Estimated by a model fitted to DFT

When Lu migration by the interstitial mechanism in AlAs (F-43m) (zinc-blende, charge +3) is calculated with ML-predicted hybrid DFT (HSE06), the migration barrier is 1.86 eV.

When Ta migration by the vacancy mechanism in Al2O3 (R-3c) (corundum, on Al's site, paired with a vacancy of Al, charge -1) is calculated with ML-DFT (r2SCAN), the migration barrier is 2.84 eV.

We ran estimated DFT (r2SCAN) on Pᵢ diffusion in zircon-type HfO₄Si (q=+1) and found that its migration barrier is 1.19 eV.

When Pd migration by the interstitial mechanism in Si (Fd-3m) (diamond-cubic, charge +1) is calculated with ML-estimated hybrid DFT (HSE06), the migration barrier is 0.25 eV.

When migration of the F_Se–V_Se pair in zincblende SeZn (q=+3) is calculated with ML-predicted hybrid DFT (HSE06), the migration barrier is 1.59 eV.

When Cu migration by the interstitial mechanism in SiC (P63mc) (4H, charge +2) is calculated with estimated hybrid DFT (HSE06), the migration barrier is 1.76 eV.

We ran ML-predicted DFT (r2SCAN) on Baᵢ diffusion in bixbyite O₃Sc₂ (q=+2) and found that its migration barrier is 2.19 eV.

When migration of the Se_N–V_N pair in orthorhombic N₂OSi₂ (q=0) is calculated with ML-predicted hybrid DFT (HSE06), the migration barrier is 4.87 eV.

We ran ML-estimated hybrid DFT (HSE06) on migration of the N_O–V_O pair in polar orthorhombic HfO₂ (q=0) and found that its migration barrier is 2.08 eV.

When Baᵢ diffusion in monoclinic O₂Zr (q=+2) is calculated with ML-predicted DFT (r2SCAN), the migration barrier is 2.1 eV.

When Snᵢ diffusion in fluorite-type CaF₂ (q=+2) is calculated with estimated DFT (r2SCAN), the migration barrier is 1.86 eV.